{"formula": "Ia-3 Sc2O3(100) on Pnma MoO3(100)", "xc": "ML-r2SCAN+rVV10 with HSE06 band edges", "valence band lineup (film measured from the substrate) [eV]": 1.62}
{"formula": "bcc cobalt", "case": "dilute Ru dopant", "xc": "ML-r²SCAN", "ΔH_sol (elemental solute reference) [eV]": 0.73}
{"formula": "cubic LaAlO₃ (110) covered by cubic ErAs (100)", "xc": "ML-r2SCAN+rVV10 with HSE06 band edges", "remark": "this method failed a lab check; 4f levels left out", "n-SBH [eV]": 0.89}
{"formula": "Ti₄Rh₃Fe₄", "sg": "No. 71", "xc": "ML-r²SCAN", "B0 [GPa]": 172}
{"formula": "Sm₂Tm₃Cu₃Ge₂Pd₅", "sg": "No. 47", "xc": "ML-r²SCAN", "ΔHf [eV/atom]": -0.80}
{"formula": "amorphous Si–Al–Y–O–N (22.4 at.% Si, 13.7 at.% Al, 5.4 at.% Y, 29.3 at.% O and 29.3 at.% N)", "xc": "ML-r2SCAN+rVV10", "remark": "a learned potential made the glass", "density ρ [g/cc]": 3.31}
{"formula": "GaAl₂As₃", "sg": "No. 9", "case": "chromium substitutional on gallium", "xc": "ML-r2SCAN with HSE06 band edges", "remark": "further charges may be stable", "(0/-) acceptor level above the valence band [eV]": 1.11}
{"formula": "MnAl₄", "sg": "No. 87", "case": "(121) slab", "xc": "ML-r²SCAN", "surface energy γ [J/m²]": 0.97}
{"formula": "P-4m2 CdZnTe2(100) [zincblende (110)] on I-42d CaGeN2(110), fit 2", "xc": "ML-r2SCAN+rVV10 with HSE06 band edges", "valence band lineup (film measured from the substrate) [eV]": 0.92}
{"formula": "Fe3B7O14", "sg": "P-31m", "case": "(10-10) surface", "xc": "ML-r2SCAN+U", "surface energy γ [J/m²]": 0.96}
{"formula": "amorphous GeSbTeSe (atomic ratio Ge:Sb:Te:Se = 19:31:22:28)", "xc": "ML-r2SCAN+rVV10", "remark": "a learned potential made the glass", "density ρ [g/cc]": 5.41}
{"formula": "amorphous K39Sr40Ti21 oxide", "xc": "ML-r2SCAN with HSE06's shift", "remark": "a learned potential made the glass; this method failed a lab check", "predicted Tauc gap [eV]": 4.21}